Properties predicted by machine learning for known or invented materials (not first-principles results)

a-(Al2O3)0.299(SiO2)0.571(TiO2)0.13 was studied in ML-DFT-r2SCAN (remark: a learned potential made the glass), where its energy of formation per atom equals -3.02 eV atom⁻¹. Within ML-r2SCAN+D3, a-Ge18As5Sb26Se51 (at.%) (remark: a learned potential made the glass) is found to have an energy of formation per atom of -0.12 eV atom⁻¹.